Hf18ReTc2P12 [Pm-3m]
functional: ML-r2SCAN+rVV10
plasma frequency: 2.6 eV

a-Ge0.13Si0.67As0.2
functional: an ML model of a learned potential
density: 4.0 g/cm³